Output of a DFT surrogate for real and hypothetical materials:

ML-r²SCAN+rVV10 with HSE06 band edges run on P213 RhSi(110) on F-43m CdTe(100) (remark: this method failed a lab check) finished: electron barrier = 0.5 eV